Machine-learning estimates, not calculations

Formula  Space group  Case  Functional  Result
HfO2  Pca21  vacant O site beside an Ag_Hf substitution  ML-predicted HSE06  fixed-charge binding energy for Ag_Hf(-2) + v_O(+2) → Ag_Hf–v_O(0) 1.92 eV
zinc-blende GaAs  F-43m  complex of Ba occupying one Ga site and Te occupying one As site at nearest-neighbour separation  ML-estimated HSE06  association energy for Ba_Ga(-1) + Te_As(+1) → Ba_Ga–Te_As(0) 0.45 eV
hafnon (HfSiO4)  -  substitutional Cl on the O site directly beside Ti on the Hf sublattice  surrogate HSE06  defect-pair binding energy for Cl_O(-1) + Ti_Hf(-2) → Cl_O–Ti_Hf(-3) 0.18 eV
rock-salt MgO  -  F in place of one O atom next to a vacancy on the O site  ML-HSE06  binding energy (positive if they attract) (F_O(+1) + v_O(+2) → F_O–v_O(+3)) -0.76 eV